Crystal & Symmetry & System & Method & Remark & Result \\
\hline
amorphous SiB:H (27 at.% Si, 42 at.% B and 31 at.% H, mass density 2.069 g cm⁻³) & - & - & ML-r²SCAN & a learned potential made the glass & low-frequency dielectric constant 14.2 \\
Zn dissolved in Au at 550 K & - & - & ML-r²SCAN & - & free energy of solute segregation to grain boundaries -0.18 eV \\
triclinic Cr3 I2 Mo4 O24 Si3 & P1 & - & ML-r²SCAN & without LO-TO splitting & highest-frequency Γ mode without LO–TO splitting 1061 cm-1 \\
monoclinic C$_2$H$_5$O$_6$As & P2$_1$/c & - & ML-r2SCAN+rVV10 & - & effective hole mass 11.9 m₀ \\
orthorhombic CoGe$_2$(110) deposited on cubic TiN(100) & - & - & ML-r2SCAN+rVV10 & this method failed a lab check & ideal work of separation (W$_{sep}$) 1.68 J/m^2 \\
TiB$_2$ deposited on AlGaN$_2$(10-10) & - & - & ML-r²SCAN & - & interface energy per unit area 1.98 J/m^2 \\
cubic Sc4 Si3 & I-43d & (310) facet & ML-r²SCAN & - & surface energy 1.57 J/m^2 \\
amorphous As29In11Se60 & - & - & ML-r2SCAN with HSE06's shift & a learned potential made the glass; this method failed a lab check & predicted Tauc bandgap E$_g$ 1.50 eV \\
rhombohedral Ga3 Mn1 & R-3m & (0001) facet & ML-RPBE & - & CO adsorption energy (RPBE) -0.85 eV \\
amorphous Hf78Ta22 oxide & - & - & ML-r2SCAN with HSE06's shift & a learned potential made the glass; this method failed a lab check & predicted Tauc bandgap E$_g$ 4.99 eV \\
HgCd2F6 & P-3m1 & (0001) surface & ML-r²SCAN & - & surface energy 0.36 J/m^2 \\
orthorhombic Co4 Mg2 S5 Se4 Si3 & Fmm2 & - & ML-r²SCAN & - & B$_0$ 65 GPa \\
monoclinic Pa3 Pd1 Sn3 & C2/m & (20-1) facet & an ML model of the study of adsorption in HSE06 (starting from r2SCAN's structures) & - & hybrid-DFT (HSE06) adsorption energy for *F -2.14 eV \\
AlNiY glass (atomic ratio Al:Ni:Y = 47:33:20) & - & - & ML-r²SCAN & a learned potential made the glass & ρ 4.94 g cm⁻³ \\
amorphous Si60Mg40 oxynitride with 64% N & - & - & ML-r2SCAN+rVV10 & a learned potential made the glass & elastic modulus (E) 170 GPa \\
amorphous In–Ga–Ca–O (24.7 at.% In, 10.7 at.% Ga, 5.8 at.% Ca and 58.8 at.% O) & - & - & ML-r²SCAN & a learned potential made the glass & low-frequency dielectric constant 14.5 \\
In0.1875Ga0.8125As0.5625P0.4375/GaAs0.4375P0.5625 on GaAs(001) & - & - & ML-HSE06+SOC & this method failed a lab check & CBO (second layer relative to the first layer) 0.20 eV \\
MoIr$_3$ deposited on AlGaN$_2$(000-1) & - & - & ML-r²SCAN & - & interface energy per unit area 2.13 J/m^2 \\
orthorhombic In2 Mg1 Sr8 & Immm & - & ML-r²SCAN & - & Drude plasma energy ħΩ_p 1.70 eV \\
cubic Li1 Ru1 Zn2 & Fm-3m & (210) facet & ML-r²SCAN & - & work function 3.77 eV \\
tetragonal Ag1 Au1 Cs4 & I422 & (332) facet & ML-PBEsol & - & work function 1.86 eV \\
BeSnO3 & C2/c & - & ML-r²SCAN & - & mean linear CTE at 300 K 5.1 ppm/K \\
Tl(0001) on BeAl2O4(100) (olivine structure) & - & - & ML-r2SCAN+rVV10 with HSE06 band edges & - & n-type SBH 4.76 eV \\
hexagonal O14 Ru4 Ta3 & P6/mmm & (11-20) facet & ML-r²SCAN & - & surface energy 1.40 J/m^2 \\
Ce10Te3 & R-3m & - & ML-r2SCAN+D4 & - & B$_0$ 44.0 GPa \\
Be3As2 & Ia-3 & - & ML-r²SCAN & - & modulus of elasticity in shear 61 GPa \\
rhombohedral Ag2 Cr2 Nb2 O10 Sr1 & R-3c & - & ML-r²SCAN & - & electronic part of the relative permittivity (ε$_{el}$) 6.12 \\
monoclinic C3 La6 Mg1 Sn3 Sr2 & Cm & - & ML-HSE06 & - & predicted VBM–CBM gap 0.00 eV \\
crystalline AuZrN$_2$/a-HfO$_2$, interfacial oxygen 2 nm⁻² & - & - & ML-r²SCAN & a learned potential made the glass; this method failed a lab check & effective work function 4.40 eV \\
amorphous Ga–Hf–Si–Zr–O (16.6 at.% Ga, 10.8 at.% Hf, 6.1 at.% Si, 2.5 at.% Zr and 63.9 at.% O) & - & - & ML-r2SCAN+rVV10 & a learned potential made the glass & elastic modulus (E) 112 GPa \\
monoclinic Cl1 Na47 Te24 & P2/m & (010) facet & ML-r²SCAN & - & surface energy 0.30 J/m^2 \\
tetragonal C2 Ca11 N10 & P4$_2$/mnm & - & ML-HSE06 & - & predicted VBM–CBM gap 1.75 eV \\